crystal & space group & method & ΔE_f [eV per atom] \\
\hline
tetragonal SeAl2Ni2 & P-4m2, tetragonal & ML-r2SCAN & -0.5 \\
rhombohedral RaB2O4 & R-3c, rhombohedral & ML-r2SCAN+rVV10 & -2.9 \\
cubic Mn4Ag2TeSe8 & Fm-3m, cubic & ML-r2SCAN+rVV10 & -0.5 \\
tetragonal MnAuAsP & P4/nmm, tetragonal & ML-r2SCAN+rVV10 & -0.1 \\